Within ML-DFT-r2SCAN, Au15Cu2Ga20Al3 (F-43m) is found to have an E_f of -0.20 eV per atom.